Estimated by a model fitted to DFT

4H-silicon carbide (space group P6_3mc), migration of the Ta interstitial, q=+4 | ML-estimated HSE06 | migration barrier 2.16 eV
monoclinic hafnia (space group P2_1/c), Li substitutional on Hf adjacent to a W substitutional on Hf (Li_Hf–W_Hf) | estimated HSE06 (remark: shallow levels aren't counted) | transition level above valence band (+1/-1) 1.23 eV